Ba3Ga2Te2O4 (space group Imm2, no. 44), temperature: 300
functional: ML-r2SCAN meta-GGA
mean lattice thermal conductivity with one isotope of each element at 300 K by the Boltzmann equation in r2SCAN: 2.05 W/(m K)

MnGa2TeS3 (space group Pbcm, no. 57), at a temperature of 300 K
functional: ML-r2SCAN meta-GGA
isotopically pure lattice thermal conductivity: 4.9 W/(m K)

SrCaBi6O14 (space group Pmmn), (001) surface
functional: ML-r²SCAN+U
surface energy: 0.62 J/m2

Fm-3m GeTe(111) covered by P4/nmm TaMoN(001)
functional: ML-r²SCAN+rVV10
remark: this method failed a lab check
work of separation: 1.03 J/m²

W7N (space group Amm2), (100) surface
functional: ML-r2SCAN meta-GGA
surface energy: 2.65 J/m2

Si13Sr78Se9 glass
functional: ML-r²SCAN+rVV10
remark: a learned potential made the glass
density: 3.24 g/cm³

Ni2ZrGe (space group Pnma), (101) surface
functional: ML-DFT (PBEsol)
surface energy: 1.98 J/m2

58.8Al2O3–31.9SiO2–9.2Y2O3 glass (mol%)
functional: ML-r2SCAN meta-GGA
remark: a learned potential made the glass
static dielectric constant: 8.6

Fe3Os/HfO2 stack, with 2 O/nm² at the interface
functional: ML-r2SCAN meta-GGA
remark: a learned potential made the glass; this method failed a lab check
effective work function: 4.52 eV

BaMg3B7IrRu3 (space group Pnma, no. 62)
functional: ML-HSE06 hybrid DFT
estimated band gap: 0.00 eV

Bi6Os2SO18 (space group C2, no. 5)
functional: ML-r²SCAN+U+rVV10
bulk modulus: 67 GPa

TbGa6FeSi5 (space group Cmcm), (010) surface
functional: ML-r2SCAN meta-GGA
work function: 4.52 eV